# Values estimated by a neural network for real and hypothetical materials

Calculations on tetragonal Hf5GaSb2(321) (I4/mcm, tetragonal) with ML-DFT-r2SCAN yield a work function of 3.9 eV. Calculations on triclinic Th2U2Hf5Bi10(001) (P-1, triclinic) with ML-DFT-r2SCAN yield a work function of 3.9 eV. With ML-DFT-r2SCAN, we obtain for tetragonal SrCu2V2(102) (I4/mmm, tetragonal) a work function of 3.2 eV. With ML-DFT-r2SCAN, we obtain for cubic V2FeC(110) (Fm-3m, cubic) a work function of 4.2 eV.